# Output of a DFT surrogate for real and hypothetical materials

ML-r²SCAN+rVV10 run on PdGe4 in P4/nbm finished: formation enthalpy = 0.03 eV atom⁻¹
ML-DFT (r2SCAN) run on Hf3La4O12 (01-12) surface in R-3 finished: specific surface energy = 1.26 J m-2
ML-hybrid DFT (HSE06) run on Zr2BaO5 (211) surface in P4/mbm, from the bulk band edges finished: IP = 6.37 eV
ML-DFT (r2SCAN) run on Ra2Zr4Sb14O45 in R3m, at 300 K finished: isotopically pure κph = 4.4 W/mK
ML-DFT (r2SCAN) run on CoFeS4 in P21/c finished: average linear thermal expansivity at T = 300 K = 9.5 10⁻⁶/K
ML-r²SCAN+rVV10 with HSE06 band edges run on CdInSbTe in R3m, Na on Cd's site, in the growth that favours it most (remark: further charges may be stable) finished: formation energy for EF in the middle of the band gap = 0.90 eV
ML-r²SCAN+U run on Mn2Ti2O7 in C2/m finished: estimated band-gap energy = 0.96 eV
ML-DFT (r2SCAN) run on Sn2Cu5BaGe in P-42m finished: electron-phonon resistivity at 300 K = 19.8 μΩ·cm
ML-RPBE run on CuFeZrHf (311) surface in F-43m finished: E_ads of CO (RPBE) = -2.38 eV
ML-r²SCAN+rVV10 run on Fm-3m AgBr(111) on Fm-3m NbC(100) (remark: this method failed a lab check) finished: W_sep = 1.03 J m-2
ML-DFT (r2SCAN) run on amorphous As9Te91 (remark: a learned potential made the glass) finished: static relative permittivity = 37.5
ML-DFT (r2SCAN) run on Cs2K3YCd2Si2O10 in P-1 finished: mh* = 7.3 m₀